Surrogate-model predictions

crystal  functional  remark  work of separation [J m⁻²]
AgTaF6(001) (P42/mcm)/LiCl(100) (Fm-3m) junction  ML-r2SCAN+rVV10  -  0.51
R-3m MgAl2Se4(0001) on R-3m Ba2NF(0001)  ML-r2SCAN+rVV10  -  0.45
CuZn(110) on OsO2(110) (rutile structure)  ML-r2SCAN+rVV10  this method has passed no lab check, and failed one on pairs that react  1.95
VB2(10-12) (P6/mmm)/NbN(10-10) (P-6m2) junction  ML-r2SCAN+rVV10  -  3.7
GeSe(001) (Pnma)/BN(0001) (P63/mmc) junction  ML-r2SCAN+rVV10  -  0.19
TiSi2(010) (Fddd)/LaSeF(0001) (P63/mmc) junction  ML-r2SCAN+rVV10  this method failed a lab check: work of separation  1.14
Im-3m Ta(111) on Fm-3m SrF2(110)  ML-r2SCAN+rVV10  this method failed a lab check: work of separation  1.11
Au(111) (Fm-3m)/PbTi3O7(001) (P21/m) junction  ML-r2SCAN+rVV10  this method failed a lab check: work of separation  0.66